amorphous Ge₁₆Sb₂₁Se₆₃; an ML model of a learned potential; specific mass: 4.59 g/cc
Ga₇₄Sb₂₆ glass; an ML model of a learned potential; specific mass: 5.11 g/cc
amorphous 69.5SiO₂·25.3TiO₂·5.3Sc₂O₃; an ML model of a learned potential; specific mass: 2.58 g/cc
amorphous Sr70As30 oxynitride with 38% N; an ML model of a learned potential; specific mass: 4.34 g/cc
amorphous Ga₅₀Sb₅₀; an ML model of a learned potential; specific mass: 5.25 g/cc
amorphous Ge33As15Se52; an ML model of a learned potential; specific mass: 4.39 g/cc
amorphous Mg57Si32Ti6Al5 oxide; an ML model of a learned potential; specific mass: 2.81 g/cc
amorphous 36.1Ta₂O₅·63.9SiO₂; an ML model of a learned potential; specific mass: 4.64 g/cc
amorphous Si₀.₇₁Al₀.₂₉O₁.₁₂₉N₀.₄₈₄; an ML model of a learned potential; specific mass: 2.65 g/cc
amorphous Sb₂₇Te₇₃; an ML model of a learned potential; specific mass: 6.09 g/cc
amorphous As₃₅Se₆₅; an ML model of a learned potential; specific mass: 4.23 g/cc
amorphous Ga₇Ge₂₀Sb₁₆Se₅₇; an ML model of a learned potential; specific mass: 4.81 g/cc
amorphous 91.3SiO₂·8.7Sc₂O₃; an ML model of a learned potential; specific mass: 2.34 g/cc
amorphous Si49Ta27Sr18Mg6 oxide; an ML model of a learned potential; specific mass: 4.31 g/cc
amorphous Ge₂₂Si₁₄As₁₀Se₅₄; an ML model of a learned potential; specific mass: 3.96 g/cc
amorphous Si87Sc8Ti5 oxynitride with 10% N; an ML model of a learned potential; specific mass: 2.39 g/cc
amorphous 83SiO₂·11.1Y₂O₃·5.8Ta₂O₅; an ML model of a learned potential; specific mass: 3.27 g/cc
amorphous Si₁₀Sb₁₃Te₇₇; an ML model of a learned potential; specific mass: 5.48 g/cc
amorphous Ge₃₁Se₅₃S₁₆; an ML model of a learned potential; specific mass: 3.57 g/cc
amorphous Si12As18S47Se23; an ML model of a learned potential; specific mass: 2.77 g/cc
amorphous Ta46Si34Ti20 oxide; an ML model of a learned potential; specific mass: 4.67 g/cc
amorphous Si₆₃Te₃₇; an ML model of a learned potential; specific mass: 3.95 g/cc
amorphous Si63Al30Y7 oxide; an ML model of a learned potential; specific mass: 2.53 g/cc
amorphous Ge₁₁As₁₆Te₇₃; an ML model of a learned potential; specific mass: 5.42 g/cc
amorphous Si64Y23Sr13 oxide; an ML model of a learned potential; specific mass: 3.25 g/cc
amorphous Ga₃₃S₆₇; an ML model of a learned potential; specific mass: 2.98 g/cc
amorphous 84.4MgO·12.1Ga₂O₃·3.5La₂O₃; an ML model of a learned potential; specific mass: 3.59 g/cc
amorphous Si₀.₆Al₀.₃₁Y₀.₀₉O₁.₄₉₄N₀.₂₀₄; an ML model of a learned potential; specific mass: 2.78 g/cc
amorphous 78.9SiO₂·8.1Ta₂O₅·13TiO₂; an ML model of a learned potential; specific mass: 3.00 g/cc
amorphous Si₀.₈₇Ti₀.₀₇Ta₀.₀₆O₁.₄₂₆N₀.₄₀₂; an ML model of a learned potential; specific mass: 2.82 g/cc
amorphous Ge₆Sb₁₈S₇₆; an ML model of a learned potential; specific mass: 3.07 g/cc
amorphous Ge₅₀Sb₁₁Te₁₁S₂₈; an ML model of a learned potential; specific mass: 4.48 g/cc